To the reader: each result here is what a machine-learned model estimates the named functional would give, not a calculation or measurement. Some random noise has been added.

Going by estimated r2SCAN, the work of separation (relaxed separated slabs minus the joined interface, per unit area, with the impurity on its preferred side) for a film of Ag(111) on Nb2O5(111) (B-type pentoxide structure) with a sheet density of 3.0e14 N atoms per cm² at the interface (remark: not checked against measurements) should be 0.8 J/m2.
Method: estimated HSE06; property: defect-pair binding energy (all species neutral, positive for attraction); structure: a complex of the Ni_Si substitutional defect and substitutional vanadium on the Si site at nearest-neighbour separation in Si (Fd-3m); value: 1.91 eV.
For a layer of Ru(0001) on a substrate of LaAlO3(10-10) (rhombohedral perovskite structure) with O at 0.12 monolayer coverage sandwiched between them (remark: this method failed a lab check: a work of adhesion's change between two substrates), the estimated r2SCAN+rVV10 relaxed separation work (lower of the values for leaving the impurity on the film or on the substrate) is 1.4 J/m2.
System: Na at an interstitial site at the V3Pt/Ge(111) interface (remark: an idealized interface); functional: estimated r2SCAN; interface segregation energy (lowest-energy interface site minus semiconductor bulk site): -0.38 eV.
Estimated r2SCAN puts the segregation energy per dopant atom for an extra Zn atom between lattice sites at the interface of amorphous Al0.6Nd0.4O1.5 on Si(001) (remark: an idealized interface; a learned potential made the glass) at about -0.57 eV.
Turning to interstitial Fe with Au on the N sublattice as its nearest neighbour in Si2N2O, the estimated HSE06 pair binding energy (neutral charge states, negative if unbound) amounts to 3.4 eV.
Estimated HSE06 puts the total vacancy-dopant binding energy for a vacancy decorated with one B and two N on adjacent substitutional sites in germanium (remark: all defects neutral) at 3.71 eV.
Based on estimated r2SCAN+rVV10, the relaxed work of separation (cost per unit area of detaching the film, with the impurity on the more favourable face) for the Nb(110)/PtCoO2(01-12) (delafossite structure) interface after the addition of 5.8 atoms of N per square nanometre (remark: this method has passed no lab check, and failed one on pairs that react) is estimated at 3.0 J/m2.
Using estimated HSE06, we find that the binding energy (cost of moving the two defects far apart, all species neutral) for Y substituting for Ge adjacent to substitutional Cu on the Ge site in SiGe is 0.6 eV.
The table lists the estimated HSE06 binding energy (separated minus paired, all defects neutral) for the first-neighbour pair formed by Cl occupying one O site and a single Ni interstitial in anatase TiO2 as -0.7 eV.
The estimated HSE06 number for the defect-pair binding energy of the Co interstitial with the Bi-on-O substitution as its nearest neighbour in cuprite Cu2O (remark: all defects neutral) is 1.4 eV.
The dopant segregation energy (positive if the dopant prefers the semiconductor interior to every interface site) obtained with estimated r2SCAN for an extra Na atom between lattice sites at the interface between TaGe2 (CrSi2 type) and Si(110) (remark: an idealized interface) is -1.5 eV.
Next is the nearest-neighbour configuration of one Na atom in place of a host Sn atom and a single Ag interstitial in SnO2 (P42/mnm), where estimated HSE06 puts the pairing energy (isolated neutral defects minus neutral pair, positive if bound) at 4.6 eV.
